Surrogate-model predictions for real and hypothetical materials (not simulated directly):

[ML-r2SCAN with HSE06 band edges] PtTe2 on ZnO(000-1) (remark: this method failed a lab check): n-type Schottky barrier height = 1.54 eV
[ML-r2SCAN with HSE06 band edges] W₅Si₃/Si(100) Schottky junction, with segregated S (remark: this method failed a lab check): n-type Schottky barrier height = 0.48 eV